Approximate values from a learned model for materials that may not exist:

Calculations on the trirutile CoSb2O6(110) surface (from the bulk band edges) with ML-r²SCAN+U yield an ionization potential (IP) of 7.68 eV. Calculations on the orthorhombic ScTaCo2Bi2(110) surface (space group Pmn21, No. 31) (from the bulk band edges) with ML-r²SCAN+rVV10 yield an ionization potential (IP) of 4.14 eV.